Estimates for ideal, clean interfaces

hexagonal Tc (10-10) with a cubic MgAu (111) overlayer by ML-r2SCAN+rVV10 → work of separation per unit area 2.88 J m⁻²
orthorhombic Ba2PdF6 (100) with a chalcopyrite MgGeAs2 (001) overlayer by ML-r2SCAN+rVV10 → work of separation per unit area 1.33 J m⁻²
Pm-3m ErMg(100) on Ima2 Ca2Ga2O5(110) by ML-r2SCAN+rVV10 (remark: this method failed a lab check: work of separation) → work of separation per unit area 2.38 J m⁻²
cubic SrO (100) with a hexagonal Ta2AlC (0001) overlayer by ML-r2SCAN+rVV10 (remark: this method failed a lab check: work of separation) → work of separation per unit area 1.16 J m⁻²
Fd-3m LaNi2(110) on Ama2 Sr2SnS4(100) by ML-r2SCAN+rVV10 (remark: this method failed a lab check: work of separation) → work of separation per unit area 2.06 J m⁻²
rhombohedral RbLuO2 (0001) with a columbite-type MgNb2O6 (100) overlayer by ML-r2SCAN+rVV10 → work of separation per unit area 0.91 J m⁻²
Pm-3m Sr3SnO(100) on Pm-3m FeNi3(110) by ML-r2SCAN+rVV10 → work of separation per unit area 2.28 J m⁻²
L-Mg2NF (001) with a cubic SrF2 (111) overlayer by ML-r2SCAN+rVV10 → work of separation per unit area 0.57 J m⁻²